Estimates for ideal, clean interfaces

With estimated r2SCAN+rVV10, we obtain for nickel monoboride (110) on top of CaSnF6(11-20) (remark: this method failed a lab check: work of separation) an ideal work of separation (W_sep) of 0.8 J m⁻².
Calculations on SrPd2(111) on top of sodium selenide (111) with estimated r2SCAN+rVV10 (remark: this method failed a lab check: work of separation) yield an ideal work of separation (W_sep) of 0.8 J m⁻².
With estimated r2SCAN+rVV10, we obtain for trinickel boride (010) on top of zirconium monosilicide (010) an ideal work of separation (W_sep) of 4.8 J m⁻².
With estimated r2SCAN+rVV10, we obtain for iron(110) on top of calcium chromate (110) (remark: this method failed a lab check: work of separation) an ideal work of separation (W_sep) of 1.7 J m⁻².
Calculations on zinc aluminate (001) (spinel structure) with an iron(110) overlayer with estimated r2SCAN+rVV10 (remark: this method failed a lab check: a work of adhesion's change between two substrates) yield a separation work of 1.3 J m⁻².
With estimated r2SCAN+rVV10, we obtain for V3S(100) on top of HfRu(110) an ideal work of separation (W_sep) of 3.7 J m⁻².
With estimated r2SCAN+rVV10, we obtain for indium(101) on top of silicon carbide (110) (F-43m) (remark: this method failed a lab check: work of separation) an ideal work of separation (W_sep) of 1.7 J m⁻².
With estimated r2SCAN+rVV10, we obtain for P4/mcc NbTe4(100) on P21/c Pt5Se4(001) an ideal work of separation (W_sep) of 0.7 J m⁻².
With estimated r2SCAN+rVV10, we obtain for TiRu(110) on top of Mo3Te4(10-11) an ideal work of separation (W_sep) of 2.1 J m⁻².
Calculations on magnesium hydride (100) on top of cubic gallium nitride (100) with estimated r2SCAN+rVV10 yield an ideal work of separation (W_sep) of 3.2 J m⁻².
With estimated r2SCAN+rVV10, we obtain for silica(001) (α-cristobalite structure) with a palladium(111) overlayer (remark: this method failed a lab check: a work of adhesion's change between two substrates) a separation work of 1.7 J m⁻².
Calculations on titanium diantimonide (110) on top of palladium(111) with estimated r2SCAN+rVV10 yield an ideal work of separation (W_sep) of 3.4 J m⁻².
With estimated r2SCAN+rVV10, we obtain for molybdenum monocarbide (10-10) on top of barium oxide (100) (remark: this method failed a lab check: work of separation) an ideal work of separation (W_sep) of 0.8 J m⁻².
Calculations on chromium tetraboride (001) on top of lithium peroxide (0001) with estimated r2SCAN+rVV10 (remark: this method failed a lab check: work of separation) yield an ideal work of separation (W_sep) of 1 J m⁻².
Calculations on NbIr(101) on top of lead fluorobromide (001) with estimated r2SCAN+rVV10 (remark: this method failed a lab check: work of separation) yield an ideal work of separation (W_sep) of 0.9 J m⁻².
With estimated r2SCAN+rVV10, we obtain for molybdenum diboride (01-12) on top of lithium hydride (100) (remark: this method failed a lab check: work of separation) an ideal work of separation (W_sep) of 1.8 J m⁻².
With estimated r2SCAN+rVV10, we obtain for lanthanum indate (010) (orthorhombic perovskite structure) with a vanadium(110) overlayer (remark: this method failed a lab check: a work of adhesion's change between two substrates) a separation work of 3.9 J m⁻².
With estimated r2SCAN+rVV10, we obtain for R-3m Y2C(0001) on P213 CoSi(111) an ideal work of separation (W_sep) of 3.8 J m⁻².
Calculations on platinum(110) on top of indium monoselenide (0001) (P-6m2) with estimated r2SCAN+rVV10 (remark: this method failed a lab check: work of separation) yield an ideal work of separation (W_sep) of 1.3 J m⁻².
Calculations on molybdenum monoboride (112) (α-MoB structure) with a cobalt aluminide (110) overlayer with estimated r2SCAN+rVV10 (remark: this method has passed no lab check, and failed one on pairs that react) yield a separation work of 4 J m⁻².
Calculations on zinc oxide (0001)A on top of silver molybdate (111) with estimated r2SCAN+rVV10 yield an ideal work of separation (W_sep) of 1.2 J m⁻².
With estimated r2SCAN+rVV10, we obtain for ditantalum nitride (0001) on top of samarium(0001) an ideal work of separation (W_sep) of 3.5 J m⁻².
Calculations on barium zirconate (100) on top of potassium aurate (010) with estimated r2SCAN+rVV10 yield an ideal work of separation (W_sep) of 0.5 J m⁻².
With estimated r2SCAN+rVV10, we obtain for potassium hexachlorostannate (100) on top of LiC(011) an ideal work of separation (W_sep) of 0.2 J m⁻².